Values estimated by a neural network for known or invented materials:

BaTa₃Cl₉O (space group P1̄, no. 2)
functional: ML-r²SCAN+rVV10
cohesive energy: 5.00 eV per atom

Sc₂Al₃In₅N₁₀ (space group P4̄m2, no. 115)
functional: ML-r2SCAN meta-GGA
vib. free energy (600 K): -30 meV/atom

Y₃Ir₈B₆ (space group Fmmm, no. 69)
functional: ML-r2SCAN meta-GGA
luminous transmittance T_lum for a 10 nm thin film: 23.4 %

Cr₃V₃B₈ (space group Pmm2, no. 25)
functional: ML-r2SCAN meta-GGA
hydrostatic bulk modulus: 279 GPa

Al₂NiMnO₆ (space group C2/m, no. 12)
functional: ML-r²SCAN+U shifted to the HSE06 gap
birefringence in the long-wavelength limit: 0.112

La2Ir2Cu (space group C2/c)
functional: ML-r2SCAN meta-GGA
volume-normalized absorption cross section of a small nanosphere in water (400–700 nm): 11.9 μm²/μm³

Co₁₂Cu₂₄Ni₃Pt (space group R3̄m, no. 166)
functional: ML-r2SCAN meta-GGA
position of the reflectivity dip: 501 nm

Pt₃Ga (space group P6₃/mmc, no. 194)
functional: ML-r2SCAN meta-GGA
reflectivity at 550 nm: 61.4 %